Q: What does an ML model of the study of a defect (r2SCAN, against HSE06's band edges) give for Cu on Cd's site in CdZnSi2P4 (I-4) (remark: further charges may be stable)?
A: The defect formation energy (DFE) with EF at the center of the band gap, under defect-favoring growth conditions is 0.18 eV.

Q: What does ML-DFT-r2SCAN give for melt-quenched amorphous aluminum silicon oxynitride (Al0.54Si0.46O0.957N0.515) (remark: a learned potential made the glass)?
A: The energy of formation per atom is -2.30 eV atom⁻¹.